Predictions of a model fitted to DFT for materials that may not exist

amorphous Te43Bi26Ge21Ta10 oxide; ML-r²SCAN+rVV10 (remark: a learned potential made the glass); formation energy relative to the pure elements -1.54 eV per atom
B₂₅Ni₆₈Ta₇ metallic glass; ML-r2SCAN (remark: a learned potential made the glass); formation energy relative to the pure elements -0.17 eV per atom
amorphous Ni87Ta13; ML-r2SCAN (remark: a learned potential made the glass); formation energy relative to the pure elements -0.03 eV per atom
a-Hf₀.₃₆Y₀.₃₃Zr₀.₃₁OxNy (N/(N+O) = 0.43); ML-r²SCAN+rVV10 (remark: a learned potential made the glass); formation energy relative to the pure elements -2.85 eV per atom
amorphous Si41Ti29Mg18Al12 oxide; ML-r²SCAN+rVV10 (remark: a learned potential made the glass); formation energy relative to the pure elements -3.08 eV per atom
amorphous Sn63B19Zn11Se7 oxide; ML-r²SCAN+rVV10 (remark: a learned potential made the glass); formation energy relative to the pure elements -1.82 eV per atom
a-Te₀.₉Nb₀.₁O₂.₀₅; ML-r²SCAN+rVV10 (remark: a learned potential made the glass); formation energy relative to the pure elements -1.28 eV per atom
amorphous Co84P14Ge2; ML-r2SCAN (remark: a learned potential made the glass); formation energy relative to the pure elements -0.04 eV per atom
amorphous Ge71Al13As10Ga6 oxide; ML-r²SCAN+rVV10 (remark: a learned potential made the glass); formation energy relative to the pure elements -1.87 eV per atom
amorphous Ba65Ta26Zr9 oxide; ML-r²SCAN+rVV10 (remark: a learned potential made the glass); formation energy relative to the pure elements -3.25 eV per atom
amorphous N42Si37Zr21 oxynitride with 51% N; ML-r²SCAN+rVV10 (remark: a learned potential made the glass); formation energy relative to the pure elements -1.74 eV per atom
amorphous Al68Hf32 oxide; ML-r²SCAN+rVV10 (remark: a learned potential made the glass); formation energy relative to the pure elements -3.40 eV per atom
B₁₆Ta₁₃Zr₇₁ metallic glass; ML-r2SCAN (remark: a learned potential made the glass); formation energy relative to the pure elements -0.01 eV per atom
a-C₀.₃₄H₀.₂₇B₀.₂₂N₀.₁₇ (density 2.396 g/cm³); ML-r²SCAN+rVV10 (remark: a learned potential made the glass); formation energy relative to the pure elements -0.08 eV per atom
a-Hf₀.₇₈Si₀.₁₉La₀.₀₃O₁.₉₈₅; ML-r²SCAN+rVV10 (remark: a learned potential made the glass); formation energy relative to the pure elements -3.58 eV per atom
a-Ta₂O₅-La₂O₃-BaO (33.3 mol% BaO and 23.3 mol% La₂O₃, balance Ta₂O₅); ML-r²SCAN+rVV10 (remark: a learned potential made the glass); formation energy relative to the pure elements -3.35 eV per atom
amorphous Mg58Sb42 oxide; ML-r²SCAN+rVV10 (remark: a learned potential made the glass); formation energy relative to the pure elements -2.26 eV per atom
a-Ge₅Sb₆Te₈₉; ML-r²SCAN+rVV10 (remark: a learned potential made the glass); formation energy relative to the pure elements 0.10 eV per atom
a-Al₀.₅₃Si₀.₃₃Hf₀.₁₄OxNy (N/(N+O) = 0.11); ML-r²SCAN+rVV10 (remark: a learned potential made the glass); formation energy relative to the pure elements -2.95 eV per atom
a-Bi₂O₃-Nb₂O₅ (35 mol% Nb₂O₅, balance Bi₂O₃); ML-r²SCAN+rVV10 (remark: a learned potential made the glass); formation energy relative to the pure elements -2.00 eV per atom
a-Sb₆₄Si₁₃Te₂₃; ML-r²SCAN+rVV10 (remark: a learned potential made the glass); formation energy relative to the pure elements 0.10 eV per atom
a-In₂O₃-Al₂O₃-Ga₂O₃-WO₃ (28.2 mol% Al₂O₃, 20.9 mol% Ga₂O₃ and 18.2 mol% WO₃, balance In₂O₃); ML-r²SCAN+rVV10 (remark: a learned potential made the glass); formation energy relative to the pure elements -2.30 eV per atom
a-Mo₃₁S₃₅Se₃₄; ML-r²SCAN+rVV10 (remark: a learned potential made the glass); formation energy relative to the pure elements -0.55 eV per atom
a-As₈Pb₉Se₅₆Te₂₇; ML-r²SCAN+rVV10 (remark: a learned potential made the glass); formation energy relative to the pure elements 0.00 eV per atom